Estimated by a model fitted to DFT

ML-r²SCAN+rVV10 predicts that a hexagonal Sc2O2S(0001)/zircon-type NbBO4(100) junction has a W_sep of 1.2 J m⁻².